ML-r2SCAN+rVV10 with HSE06 band edges predicts that Fe (110) bonded to trigonal boria-structured B2O3 (01−11) has an n-SBH of 3.3 eV.
ML-r2SCAN+rVV10 with HSE06 band edges predicts that AgMg (110) bonded to rutile-structured SnO2 (101) has an n-SBH of -0.3 eV.